# Properties predicted by machine learning (not simulated directly)

## a-BiSnInOx (Bi:Sn:In = 49:33:18)
ML-r²SCAN+rVV10 results
remark: a learned potential made the glass
formation energy per atom: -1.60 eV per atom